Cd₃H₉C₁₈S₃I₉O₁₆ (RT): ML-estimated volume per atom V₀ = 17.82 Å³ per atom
Note that the room-temperature ML-estimated average volume per atom of Ge₂Hg₆O₇ is 17.8 Å^3.
Property summary for Nd₄GdFe₃O₁₂: ML-estimated average volume per atom, 12.54 Å³.
IIRC the ML-estimated volume per atom of Tb₄Ge₂S₃O₇ is around 15.38 Å³.